# Machine-learning estimates for possibly hypothetical materials (not calculations)

With ML-r2SCAN meta-GGA, we obtain for Sc3NiIr2In3 (space group P-62m) a transverse wave speed cT of 2.09 km s⁻¹.